{"formula": "KLi4NaSb2", "sg": "Pmm2", "xc": "ML-r2SCAN+rVV10 shifted to the HSE06 gap", "refractive index at 589 nm (along c)": 3.23}
{"formula": "Rb6F4S", "sg": "Cmcm", "xc": "ML-r2SCAN+rVV10 shifted to the HSE06 gap", "refractive index at 589 nm (along c)": 1.65}